Estimates for ideal, clean interfaces

LaCuO₂(011̄2)/CuPN₂(110) by ML-r2SCAN+rVV10 => W_sep 1.63 J m-2